Predictions of a model fitted to DFT:

[ML-DFT (r2SCAN)] In3AlTe4 (#156): E = 28 GPa
[ML-DFT (r2SCAN)] La4RhPt (#11): V/N = 30 Å3/atom
[ML-r2SCAN+U+rVV10 shifted to the HSE06 gap] K2RbV3NiCl12 (#12): direct-transition absorption coefficient α(589 nm) = 1 per μm
[ML-DFT (r2SCAN)] Nb6TcSnRh (#1): minimum plasma energy ħω_p = 2.6 eV
[ML-DFT (r2SCAN)] Nb2Te4O13 (Pc): estimated smallest direct band-gap energy E_g,dir = 3.0 eV
[ML-DFT (r2SCAN)] Sc7Ni2S2 (Imm2): ħω_p (max) = 3.5 eV
[ML-r2SCAN with HSE06's shift] amorphous Ag75Zr15Ca7Y3 oxide (remark: a learned potential made the glass; this method failed a lab check): refractive index at a wavelength of 633 nm = 2.25
[ML-DFT (r2SCAN)] AcNiTa5 (P4/mmm): interband part of Im ε(ω) at a photon energy of 0.75 eV = 57